Machine-learning estimates, not calculations

Compound & Functional & Remark & Work of separation (WoS) [J m-2] \\
\hline
Co (0001)/VC (001) (rock salt structure) interface & ML-estimated r²SCAN+rVV10 & this method has passed no lab check, and failed one on pairs that react & 3.4 \\